ML estimates for materials that may not exist (not simulated directly).

Compound & Space group & System & Theory & Remark & Result \\
\hline
triclinic Al1 Ca2 Mg1 S8 Sc1 Si1 & P1 & - & ML-DFT-r2SCAN & - & predicted band gap 2.78 eV \\
CuPd(110) on Mg2SiO4(100) (olivine structure) & - & - & ML-r2SCAN+rVV10 & this method failed a lab check & W_sep 1.05 J m⁻² \\
monoclinic Bi8 Ga16 Se31 W1(010) surface & Cm & - & ML-DFT-r2SCAN & - & VBM depth below vacuum 5.01 eV \\
molybdenum & - & isolated Hf impurity & ML-DFT-r2SCAN & - & ΔH_sol (elemental solute reference) -0.46 eV \\
monoclinic F6 K1 Rb5 & C2/m & - & ML-DFT-r2SCAN & - & modulus of rigidity (G) 13.5 GPa \\
monoclinic Na1 Rb3 S6 Th2(20-1) surface & C2/m & - & ML-DFT-r2SCAN & - & VBM depth below vacuum 4.15 eV \\
amorphous La0.94Y0.06O1.5 & - & - & ML-r2SCAN+rVV10 & a learned potential made the glass & volumetric mass density 6.13 g/cc \\
PtC4N2H8O4 (2L) & - & - & ML-r2SCAN+rVV10 & this method failed a lab check & work of separation W_sep 0.399 J m⁻² \\
Pnma ThSe2(001) on P63/mmc MoTe2(0001) & - & - & ML-r2SCAN+rVV10 with HSE06 band edges & - & VBM of ThSe2 relative to MoTe2 0.38 eV \\
orthorhombic N6 Tc1 W1(010) surface & C2221 & - & ML-DFT-PBEsol & - & work function Φ 5.24 eV \\
tetragonal F1 S1 Tb1 & P4/nmm & B dopant on a Tb site (B_Tb) & ML-DFT-HSE06 & further charges may be stable; 4f levels left out & (−1/0) thermodynamic transition level above the valence band edge 2.06 eV \\
amorphous Sn0.6Zr0.31Si0.09O2 & - & - & ML-r2SCAN+rVV10 & a learned potential made the glass & Young's modulus 123 GPa \\
orthorhombic Ag1 Cs1 Se4 & P212121 & - & ML-r2SCAN+rVV10 & - & modulus of rigidity (G) 8.8 GPa \\
VFeSb & P63/mmc & neutral V vacancy, V-rich & ML-DFT-r2SCAN & - & defect formation energy 0.06 eV \\
cubic YPt3(111)/rhombohedral GeSb2Te4(0001) interface & - & - & ML-r2SCAN+rVV10 with HSE06 band edges & this method failed a lab check & Ec − EF at the interface 0.02 eV \\
Fe2SiP2 & P4/mbm & (111) surface & ML-DFT-r2SCAN & - & work function Φ 4.82 eV \\
monoclinic Mg6 S5 Se4 Zn3 & Cm & - & ML-DFT-r2SCAN & - & formation energy -1.34 eV per atom \\
Ge/In0.75Ga0.25As0.3125P0.6875 heterojunction grown on Ge(001) & - & - & ML-HSE06 + SOC & this method failed a lab check & VBM of Ge relative to In0.75Ga0.25As0.3125P0.6875 0.65 eV \\
tetragonal Ac1 Nb4 O6(001) surface & P4/mmm & - & ML-RPBE & - & RPBE adsorption energy of CO -0.91 eV \\
orthorhombic Ba3 F10 Hf1 & Cmcm & Nb dopant on a Hf site (Nb_Hf), at the defect's most favorable μ limit & ML-r2SCAN with HSE06 band edges & further charges may be stable & defect formation energy with EF halfway between the VBM and CBM 0.24 eV \\
rhombohedral Am1 Li7 O6 & R3 & - & ML-DFT-r2SCAN & - & bulk modulus B0 88 GPa \\
amorphous As27Sb8Ge7S43Te15 & - & - & ML-DFT-HSE06 & a learned potential made the glass & predicted bandgap without tail states 2.11 eV \\
Ba4SnS5 & R-3m & - & ML-r2SCAN+rVV10 & - & mh* 1.39 m₀ \\
amorphous Se0.77S0.23 & - & - & an ML model of a learned potential & - & volumetric mass density 3.61 g/cc \\
Mg3Rh3Pd2 & C2/m & - & ML-DFT-r2SCAN & - & predicted band gap 0.00 eV \\
antifluorite K2Te(111) on top of cubic RbBr(100) & - & - & ML-r2SCAN+rVV10 with HSE06 band edges & - & VBM of K2Te relative to RbBr 2.39 eV \\
Zr & P63/mmc & dilute Ni solute & ML-DFT-r2SCAN & - & ΔH_sol (elemental solute reference) 0.60 eV \\
monoclinic B2 Ba1 Cl8 & C2/m & B monovacancy (V_B) & ML-r2SCAN with HSE06 band edges & further charges may be stable & (−1/0) thermodynamic transition level above the valence band edge 2.42 eV \\
CrGa2Ge2PdO11 & R-3m & - & ML-r2SCAN+U & - & modulus of rigidity (G) 114 GPa \\
P63/mmc Mg(0001) on F-43m AlP(110) & - & - & ML-r2SCAN+rVV10 with HSE06 band edges & this method failed a lab check & Ec − EF at the interface 0.59 eV \\
monoclinic La6 Mn1 Sb5 & C2/m & - & ML-r2SCAN+rVV10 & - & Drude plasma frequency 1.77 eV \\
monolayer PdS2/Tl(0001) interface & - & - & ML-r2SCAN+rVV10 with HSE06 band edges & this method failed a lab check & Ec − EF at the interface 0.43 eV \\